Estimates from a network trained on simulations for materials that may not exist (not calculations)

Calculations on the AgSrBaO2F(010) surface in P21/m (from the bulk band edges) with ML-HSE yield a valence band maximum below the vacuum level of 4.5 eV. With ML-r²SCAN, we obtain for crystalline Ti3Hf on amorphous Al2O3 (remark: a learned potential made the glass) a work of separation with slabs frozen at the interface geometry of 4.3 J m⁻².